Estimated by a model fitted to DFT

Fm-3m TbN(100) on I-42m Ag2ZnSnS4(001) was studied in surrogate r2SCAN+rVV10, where its work per unit area to separate the interface into two free surfaces equals 1.01 J/m².

P4132 Ta3Al2C(100) on P42/mnm RuIn3(001) was studied in surrogate r2SCAN+rVV10 (remark: this method failed a lab check: work of separation), where its work per unit area to separate the interface into two free surfaces equals 3.21 J/m².

Nd(0001) [P63/mmc] grown on BaS(100) [Fm-3m] was studied in surrogate r2SCAN+rVV10 (remark: this method failed a lab check: work of separation), where its work per unit area to separate the interface into two free surfaces equals 0.81 J/m².

MoSi2(001) [I4/mmm] grown on Ga(111) [Cmce] was studied in surrogate r2SCAN+rVV10, where its work per unit area to separate the interface into two free surfaces equals 2.01 J/m².

Within surrogate r2SCAN+rVV10, P-3m1 CaMg2As2(0001) on I4/mmm Sr4As2O(101) is found to have a work per unit area to separate the interface into two free surfaces of 0.79 J/m².

Pm-3m LaMg(111) on P6/mmm ZrB2(0001) was studied in surrogate r2SCAN+rVV10, where its work per unit area to separate the interface into two free surfaces equals 4.2 J/m².

TaO2(100) [P42/mnm] grown on PbS(111) [Fm-3m] was studied in surrogate r2SCAN+rVV10 (remark: this method failed a lab check: work of separation), where its work per unit area to separate the interface into two free surfaces equals 0.4 J/m².

R-3m Ca2AsI(10-14) on P4mm PbTiO3(100) was studied in surrogate r2SCAN+rVV10, where its work per unit area to separate the interface into two free surfaces equals 1.03 J/m².

ScPt3(100) [Pm-3m] grown on NdB3O6(10-1) [C2/c] was studied in surrogate r2SCAN+rVV10 (remark: this method failed a lab check: work of separation), where its work per unit area to separate the interface into two free surfaces equals 1.21 J/m².

Within surrogate r2SCAN+rVV10, Nb(100) [Im-3m] grown on Al2O3(0001) [R-3c] (remark: this method failed a lab check: work of separation) is found to have a work per unit area to separate the interface into two free surfaces of 2.31 J/m².

Within surrogate r2SCAN+rVV10, the Re(0001)–NaF(110) (rock salt type) interface (remark: this method failed a lab check: a work of adhesion's change between two substrates) is found to have a reversible work per unit area to separate the interface into two free surfaces of 0.54 J/m².

LaRh(010) [Cmcm] grown on NbN(10-10) [P-6m2] was studied in surrogate r2SCAN+rVV10, where its work per unit area to separate the interface into two free surfaces equals 2.53 J/m².

NbGe2(0001) [P6222] grown on LiNbO2(0001) [P63/mmc] was studied in surrogate r2SCAN+rVV10 (remark: this method failed a lab check: work of separation), where its work per unit area to separate the interface into two free surfaces equals 0.96 J/m².

Within surrogate r2SCAN+rVV10, the Ir(001)–BN(0001) (layered boron nitride structure) interface (remark: this method failed its lab check) is found to have a reversible work per unit area to separate the interface into two free surfaces of 0.57 J/m².

Ti5Si4(101) [P41212] grown on MgAg(110) [Pm-3m] was studied in surrogate r2SCAN+rVV10, where its work per unit area to separate the interface into two free surfaces equals 2.26 J/m².

Within surrogate r2SCAN+rVV10, TbNiSb(100) [F-43m] grown on NdSF(001) [P4/nmm] is found to have a work per unit area to separate the interface into two free surfaces of 1.41 J/m².

ErSb(100) [Fm-3m] grown on Ni3P(110) [I-4] was studied in surrogate r2SCAN+rVV10, where its work per unit area to separate the interface into two free surfaces equals 1.85 J/m².

the Pd(001)–VSi2(0001) (C40 type) interface was studied in surrogate r2SCAN+rVV10 (remark: this method has passed no lab check, and failed one on pairs that react), where its reversible work per unit area to separate the interface into two free surfaces equals 4.54 J/m².

Within surrogate r2SCAN+rVV10, P-3m1 TiTe2(0001) on Pmn21 Ag3AsS4(010) (remark: this method failed a lab check: work of separation) is found to have a work per unit area to separate the interface into two free surfaces of 0.33 J/m².

Within surrogate r2SCAN+rVV10, HfIr3(111) [Pm-3m] grown on SiS2(100) [Ibam] (remark: this method failed a lab check: work of separation) is found to have a work per unit area to separate the interface into two free surfaces of 2.29 J/m².

Within surrogate r2SCAN+rVV10, P4/mmm TiAl(101) on R3m Sb2TeSe2(0001) (remark: this method failed a lab check: work of separation) is found to have a work per unit area to separate the interface into two free surfaces of 1 J/m².

P-31m Ta2N(0001) on P63/mmc Ti3AlC2(0001) was studied in surrogate r2SCAN+rVV10, where its work per unit area to separate the interface into two free surfaces equals 6.08 J/m².

CaAg(111) [Cmcm] grown on LiH(100) [Fm-3m] was studied in surrogate r2SCAN+rVV10 (remark: this method failed a lab check: work of separation), where its work per unit area to separate the interface into two free surfaces equals 0.43 J/m².

HfSi2(010) [Cmcm] grown on HoMg(110) [Pm-3m] was studied in surrogate r2SCAN+rVV10, where its work per unit area to separate the interface into two free surfaces equals 3 J/m².